crystal & space group & system & method & remark & result \\
\hline
Ca$_2$BrCl$_3$ & R-3m & Cl$_\text{i}$ & ML-DD-RSH-CAM & further charges may be stable & acceptor ionization energy (−1/0) 3.24 eV \\
Ba(110) on Li3PO4(110) (lithiophosphate structure) & - & - & ML-r2SCAN+rVV10 with HSE06 band edges & - & n-type Schottky barrier 2.39 eV \\
YSiF7 & Pmmn & (012) surface & ML-r2SCAN+rVV10 & - & specific surface energy 0.62 J/m2 \\
a-IGZO (Zn:Ga:In = 52:26:22) & - & - & ML-r²SCAN & a learned potential made the glass & zero-frequency dielectric constant 13.2 \\
film of PtO$_2$ (010) [Pnnm] on LiF (100) [Fm-3m], fit 2 & - & - & ML-r2SCAN+rVV10 with HSE06 band edges & - & VBM of the film relative to the substrate 2.68 eV \\
MgBi$_6$Te$_2$O$_{14}$ & I23 & - & ML-r²SCAN & - & shear modulus 28.8 GPa \\
RbPaTeO$_6$ & Imma & - & ML-r²SCAN & - & formation energy per atom -2.38 eV atom⁻¹ \\
InAs–Zn$_{0.75}$Mg$_{0.25}$S$_{0.5}$Se$_{0.5}$ heterointerface (substrate: Zn$_{0.4375}$Cd$_{0.5625}$Se(001)) & - & - & ML-HSE06 + spin-orbit coupling & this method failed a lab check & VBM of the first layer relative to the second layer 1.23 eV \\
TlAc2PaSe6 & R3 & - & ML-HSE & - & estimated energy gap 2.12 eV \\
diamond (110)–TiGa$_3$ interface & - & - & ML-r2SCAN with HSE06 band edges & this method failed a lab check & n-type Schottky barrier 4.27 eV \\
GaSb (100)–PtTe$_2$ interface & - & - & ML-r2SCAN with HSE06 band edges & this method failed a lab check & n-type Schottky barrier 0.53 eV \\
MgCrF$_6$ & P3 & (0001) facet, from the bulk band edges & ML-HSE & - & ionization potential (IP) 11.01 eV \\
Ca2Bi4WO11 & Cmc21 & - & ML-r²SCAN & - & static k value 31.8 \\
arsenic dioxide (AsO$_2$) & P2$_1$/c & - & ML-HSE & - & estimated energy gap 4.70 eV \\
ScSb$_3$Te$_6$ & R-3m & As$_\text{Te}$ & an ML model of the study of a defect (r2SCAN+rVV10, against HSE06's band edges) & further charges may be stable & defect formation energy (DFE) with E$_F$ at the center of the band gap, under defect-favoring growth conditions 0.22 eV \\
Sc3SbTe2 & Immm & - & ML-r2SCAN+rVV10 & without LO-TO splitting & ω$_{max}$(Γ) 224 cm^-1 \\
Zn$_4$In$_4$PdRh$_3$Au$_8$ & P4/mmm & - & ML-r²SCAN & - & formation energy per atom -0.29 eV atom⁻¹ \\
La$_2$O$_2$Te (101) [I4/mmm]/SiC$_2$N$_4$ (111) [Pn-3m] & - & - & ML-r2SCAN+rVV10 & this method failed a lab check & work of interfacial separation 1.28 J/m2 \\
ML MoS$_2$ contacted by Mo (111) & - & - & ML-r2SCAN+rVV10 with HSE06 band edges & this method failed a lab check & n-type Schottky barrier 0.72 eV \\
beryllium nitride (Be$_3$N$_2$) & Pn-3m & temp. 300 K & ML-r²SCAN & - & phonon thermal conductivity of the isotopically pure crystal 53 W/m-K \\
monolayer HfSe2 on Mo(100) & - & - & ML-r2SCAN+rVV10 & - & unrelaxed work of adhesion 2.05 J/m2 \\
amorphous SiO$_2$/HfO$_2$ interface modified by an oxide layer of 75 at.% Ho and 25 at.% Yb on a cation basis & - & - & ML-r²SCAN & a learned potential made the glass; this method failed a lab check; the HfO2 is largely crystalline & gate threshold voltage shift -0.337 V \\
Ba$_3$P$_{14}$ (10-1) [P2$_1$/c]/BaS (100) [Fm-3m] & - & - & ML-r2SCAN+rVV10 & this method failed a lab check & work of interfacial separation 0.28 J/m2 \\
ML WS$_2$ contacted by TaC (100) & - & - & ML-r2SCAN+rVV10 & - & unrelaxed work of adhesion 0.65 J/m2 \\
V3Ir on ZnSe(001) & - & - & ML-r²SCAN & - & interfacial energy γ 1.48 J/m2 \\
film of MgO (100) [Fm-3m] on NiO (100) [Fm-3m] & - & - & ML-r2SCAN+rVV10 with HSE06 band edges & - & VBM of the film relative to the substrate -1.23 eV \\
Hf$_2$VGa$_2$ & R3m & (11-20) facet & ML-r²SCAN & - & work function 4.44 eV \\
cesium hexabromostannate (Cs$_2$SnBr$_6$) & Fm-3m & - & ML-HSE & - & ε$_∞$ 3.25 \\
In$_{0.5625}$Ga$_{0.4375}$As–InAs heterointerface (substrate: InAs(001)) & - & - & ML-HSE06 + spin-orbit coupling & this method failed a lab check & VBM of the first layer relative to the second layer 0.14 eV \\
Zr8TaN9 & I4/mmm & (001) surface & an ML model of the study of adsorption in HSE06 (starting from r2SCAN's structures) & - & energy of sulfur adsorption with the Heyd–Scuseria–Ernzerhof (HSE06) functional -1.69 eV \\
Ti (0001)/V-terminated cubic perovskite-type SrVO$_3$ (001) interface & - & - & ML-r2SCAN+rVV10 & this method failed a lab check & work of separation (WoS) 4.56 J/m2 \\
SrCaBeO$_3$ & R32 & - & ML-r²SCAN & - & ε$_{elec}$ from r2SCAN 3.26 \\